Estimated by a model fitted to DFT

At the surrogate HSE06 level, the Mg–Ta complex (Mg_In–Ta_In) in InP (remark: shallow levels aren't counted) shows a transition level above valence band (+1/0) of 1.25 eV.
According to ML-estimated HSE06, the F–Li complex (F_O–Li_Al) in α-Al2O3 has a binding energy (positive if they attract) (between neutral defects) of 8.03 eV.
According to ML-HSE06, the Ti–Si complex (Ti_Si–Si_i) in Si has a binding energy (positive if they attract) (between neutral defects) of 0.81 eV.
According to ML-r²SCAN, Si migration by the interstitial mechanism in HfZrO4 in Pc (ordered ferroelectric, charge -2) has a migration barrier of 1.08 eV.
At the ML-predicted HSE06 level, diffusion of interstitial B in HfO2 in #14 (monoclinic, charge state +1) shows a migration barrier of 1.4 eV.
At the ML-estimated HSE06 level, the Ag–P complex (Ag_In–P_In) in bixbyite In2O3 shows a binding energy (positive if they attract) (between neutral defects) of 4.39 eV.
At the estimated HSE06 level, Pt on C's site next to interstitial C in 4H-SiC in P63mc shows a binding energy (positive if they attract) (Fermi level at mid-gap) of 2.58 eV.
According to estimated HSE06, the La–Sb complex (La_Ga–Sb_Ga) in β-Ga2O3 (remark: shallow levels aren't counted) has a transition level above valence band (+2/0) of 3.37 eV.
At the ML-estimated HSE06 level, the C–Nb complex (C_N–Nb_Ga) in GaN shows a binding energy (positive if they attract) (between neutral defects) of 2.71 eV.
At the ML-predicted HSE06 level, Sn on Ti's site next to Te on O's site in rutile TiO2 in P42/mnm shows a binding energy (positive if they attract) (Sn_Ti(0) + Te_O(0) → Sn_Ti–Te_O(0)) of -0.06 eV.
According to surrogate HSE06, Al on Sn's site next to Si on Sn's site in rutile SnO2 in P42/mnm has a binding energy (positive if they attract) (Fermi level at the conduction band's bottom) of 0.07 eV.
At the ML-predicted HSE06 level, Mn on Si's site next to Na on Si's site in β-Si3N4 in P63/m (remark: shallow levels aren't counted) shows a transition level above valence band (-1/-2) of 2.05 eV.
At the surrogate HSE06 level, Nb on Zr's site next to interstitial Li in monoclinic ZrO2 in P21/c shows a binding energy (positive if they attract) (between neutral defects) of 1.11 eV.
According to ML-HSE06, Mo on Ga's site next to Ta on Ga's site in zinc-blende GaAs in F-43m has a binding energy (positive if they attract) (Mo_Ga(+1) + Ta_Ga(+1) → Mo_Ga–Ta_Ga(+2)) of 0.04 eV.
At the estimated HSE06 level, the La–Cu complex (La_Y–Cu_i) in cubic Y2O3 in #206 shows a binding energy (positive if they attract) (La_Y(0) + Cu_i(+2) → La_Y–Cu_i(+2)) of 0.07 eV.
At the surrogate r²SCAN level, diffusion of interstitial Mn in GeO2 in #136 (rutile, charge state +1) shows a migration barrier of 0.55 eV.
According to ML-r²SCAN, diffusion of interstitial vanadium in Sc2O3 in #206 (bixbyite, charge state +2) has a migration barrier of 2.31 eV.
According to estimated HSE06, diffusion of interstitial Ga in ZrSiO4 in #141 (zircon-type, charge state +3) has a migration barrier of 0.31 eV.
According to ML-estimated HSE06, the vacancy–Na complex (V_B–Na_i) in BN in #216 (remark: shallow levels aren't counted) has a transition level below conduction band (-1/-2) of 3.14 eV.
At the ML-predicted HSE06 level, the vacancy–Cu complex (V_Si–Cu_i) in α-quartz SiO2 in #154 (remark: shallow levels aren't counted) shows a transition level below conduction band (+1/0) of 5.21 eV.